These calculated values have been blurred a little, so none is exact

| Compound | Space group | Case | Theory | Remark | Result |
|---|---|---|---|---|---|
| β-Si3N4 | P63/m | Mg on the Si sublattice and Ti substituting for Si side by side | approximate HSE06 | the host may rearrange around Mg_Si–Ti_Si(+1) | binding energy for Mg_Si(0) + Ti_Si(0) + h⁺ → Mg_Si–Ti_Si(+1) 0.69 eV |
| HfZrO4 | Pc | W_Hf substitution next to a V_Hf vacancy, an ordered alloy | approximate HSE06 | W_Hf–v_Hf can rearrange into a lower defect; a level of W_Hf–v_Hf may be missing | ε(-2/-3) measured down from the conduction band edge 1.78 eV |
| monoclinic HfO2 | - | F atom occupying an O site beside Ca in place of one Hf atom | approximate HSE06 | - | binding energy at E_F = mid-gap 1.06 eV |
| bixbyite In2O3 | - | Mo at a site normally held by In immediately neighbouring the In monovacancy | approximate HSE06 | - | neutral-state association energy 3.51 eV |